At the ML-r2SCAN level, ordered Mn₂In₀.₇₅Ga₀.₂₅Cu (P4/mmm) shows an unscreened plasma frequency of 4.0 eV.
At the ML-r2SCAN level, Zr₅Ni₄Al (P4/mmm) shows a bulk modulus B0 of 135 GPa.
At the ML-r2SCAN level, Li₂ZrSe₃ (C2/m) (at T = 300 K) shows an isotope-pure lattice thermal conductivity (LTC) of 1.5 W/(m K).
At the ML-r2SCAN+U level, Cu₂CrTi₃(PO₄)₆ (R3) shows an unscreened plasma frequency of 0.3 eV.